These calculated values have been blurred a little, so none is exact

monoclinic ZrO2, Sc-on-Zr substitution directly beside a single Nb atom replacing Zr
functional: approximate HSE06
binding energy of the +1 complex: 0.02 eV

wurtzite GaN (P63mc), one O atom in place of a host N atom paired with the Li-on-Ga substitution at nearest-neighbour distance
functional: approximate HSE06
binding energy (positive if they attract) (Li_Ga(-1) + O_N(+1) → Li_Ga–O_N(0)): 1.31 eV

monoclinic HfO2, complex of substitutional F on the O sublattice and a Zr_Hf substitution
functional: approximate HSE06
binding energy (positive if they attract) (Fermi level at mid-gap): -0.14 eV

wurtzite ZnO, complex of Cu on the Zn site and N substituting for O
functional: approximate HSE06
binding energy (positive if they attract) (between neutral defects): 0.09 eV